# Learned estimates of DFT results

Crystal  Space group  System  Method  Remark  Valence band maximum below the vacuum level [eV]
AgGeLiO₂  Iba2  (110)-oriented surface, from the bulk band edges  ML-r2SCAN meta-GGA  -  4.60
HLaO₂₂Pb₂S₆  P2₁/m  (100)-oriented surface, from the bulk band edges  ML-r2SCAN meta-GGA  -  8.29
KNaO₃Ti  C2/c  (010)-oriented surface, from the bulk band edges  ML-r2SCAN meta-GGA  -  4.05
HfO₄Zr  Cmmm  (010)-oriented surface, from the bulk band edges  ML-r2SCAN meta-GGA  -  7.75
GeHf₇O₃₂Sn₈  Fmmm  (113)-oriented surface, from the bulk band edges  ML-HSE06 hybrid DFT  -  8.46
Cl₇RhSr₂  P2₁/c  (102̄)-oriented surface, from the bulk band edges  ML-r2SCAN meta-GGA  -  7.03
C14H9Cl2NO  P21  (001) surface, from the bulk band edges  ML-HSE06 hybrid DFT  -  6.12
SrB2S4  P21/c  (010) surface, from the bulk band edges  ML-r2SCAN meta-GGA  -  5.72
Ca₄N₄Ti  P1̄  (001)-oriented surface, from the bulk band edges  ML-HSE06 hybrid DFT  -  2.40
CdHg₃S₄Te₄Zn₄  P4̄3m  (111)-oriented surface, from the bulk band edges  ML-HSE06 hybrid DFT  -  5.84
Dy₂HfS₅  Pnma  (110)-oriented surface, from the bulk band edges  ML-r2SCAN meta-GGA  4f levels left out  5.80
pyrochlore O₇Sn₂Tm₂  -  (100)-oriented surface, from the bulk band edges  ML-r2SCAN meta-GGA  4f levels left out  5.70
K₃S₃SbSe  Cmc2₁  (100)-oriented surface, from the bulk band edges  ML-HSE06 hybrid DFT  -  5.50
Ag₂Cl₄Pd  Pbca  (001)-oriented surface, from the bulk band edges  ML-r2SCAN+rVV10  -  6.48
Sr(VO)2(SbO4)2  Fdd2  (010) surface, from the bulk band edges  ML-r2SCAN+U  -  6.24
F₄RbSb  Pbam  (201)-oriented surface, from the bulk band edges  ML-r2SCAN meta-GGA  -  6.84